Estimates from a network trained on simulations for possibly hypothetical materials (not first-principles results)

X1-La<sub>2</sub>SiO<sub>5</sub>, fluorine incorporated on the oxygen sublattice, in the growth environment that most promotes this defect by ML-r2SCAN with HSE06 band edges (remark: further charges may be stable) => formation energy (E<sub>F</sub> = E<sub>g</sub>/2) -0.5 eV
CaZnSiO<sub>4</sub> (Pnma), interstitial hydrogen, in the growth environment that most promotes this defect by ML-r2SCAN with HSE06 band edges (remark: further charges may be stable) => formation energy (E<sub>F</sub> = E<sub>g</sub>/2) 0.7 eV
LaScSe<sub>3</sub> (C2/m), lanthanum-on-scandium antisite, in the growth environment that most promotes this defect by ML-r2SCAN+rVV10 with HSE06 band edges (remark: further charges may be stable) => formation energy (E<sub>F</sub> = E<sub>g</sub>/2) 0.9 eV
Ba<sub>3</sub>Y<sub>2</sub>O<sub>6</sub> (I4/mmm), interstitial chlorine by an ML model of the study of a defect (r2SCAN, against HSE06's band edges, with one trapped carrier's self-interaction removed) (remark: further charges may be stable) => defect formation enthalpy at mid-gap E<sub>F</sub> under the growth conditions most favourable to the defect 1.2 eV
TiTeSe<sub>2</sub>O<sub>8</sub> (Ibca), native oxygen interstitial, in the growth environment that most promotes this defect by ML-r2SCAN with HSE06 band edges (remark: further charges may be stable) => formation energy (E<sub>F</sub> = E<sub>g</sub>/2) 1.8 eV
NdLiS<sub>2</sub> (P2<sub>1</sub>/c), native neodymium interstitial, in the growth environment that most promotes this defect by ML-r2SCAN with HSE06 band edges (remark: further charges may be stable) => formation energy (E<sub>F</sub> = E<sub>g</sub>/2) 1.6 eV
Sn(SeO3)2 (P21/c), Cl on O's site, in the growth that favours it most by ML-r2SCAN with HSE06 band edges (remark: further charges may be stable) => formation energy (E<sub>F</sub> = E<sub>g</sub>/2) 1.8 eV
LiCd<sub>2</sub>AuS<sub>4</sub> (Cmmm), interstitial oxygen by an ML model of the study of a defect (r2SCAN+rVV10, against HSE06's band edges) (remark: further charges may be stable) => defect formation enthalpy at mid-gap E<sub>F</sub> under the growth conditions most favourable to the defect 1.8 eV
Li<sub>2</sub>CaSnGeTe<sub>4</sub> (Cm), thallium incorporated on the lithium sublattice, in the growth environment that most promotes this defect by ML-r2SCAN+rVV10 with HSE06 band edges (remark: further charges may be stable) => formation energy (E<sub>F</sub> = E<sub>g</sub>/2) 0.6 eV
Li2NH (Pnma), interstitial Be, in the growth that favours it most by ML-r2SCAN with HSE06 band edges (remark: further charges may be stable) => formation energy (E<sub>F</sub> = E<sub>g</sub>/2) 2.7 eV
C<sub>3</sub>H<sub>5</sub>N<sub>3</sub>S (P2<sub>1</sub>/c), oxygen incorporated on the nitrogen sublattice, in the growth environment that most promotes this defect by ML-r2SCAN with HSE06 band edges (remark: further charges may be stable) => formation energy (E<sub>F</sub> = E<sub>g</sub>/2) 1.5 eV
Cd3TeSe2 (Imm2), Te vacancy, in the growth that favours it most by ML-r2SCAN with HSE06 band edges (remark: further charges may be stable) => formation energy (E<sub>F</sub> = E<sub>g</sub>/2) 1.4 eV
Mn4CrO8 (C2/m), Cr vacancy, in the growth that favours it most by ML-r2SCAN with HSE06 band edges (remark: further charges may be stable) => formation energy (E<sub>F</sub> = E<sub>g</sub>/2) 2.8 eV
Sr2MgSO6 (I4/m), Mg vacancy, in the growth that favours it most by ML-r2SCAN with HSE06 band edges (remark: further charges may be stable) => formation energy (E<sub>F</sub> = E<sub>g</sub>/2) -0.8 eV
In3GaP4 (P-43m), Ga on In's site, in the growth that favours it most by ML-r2SCAN with HSE06 band edges (remark: further charges may be stable) => formation energy (E<sub>F</sub> = E<sub>g</sub>/2) 0.0 eV
BaInGaF<sub>6</sub> (P3m1), zinc incorporated on the indium sublattice, in the growth environment that most promotes this defect by ML-r2SCAN with HSE06 band edges (remark: further charges may be stable) => formation energy (E<sub>F</sub> = E<sub>g</sub>/2) 1.6 eV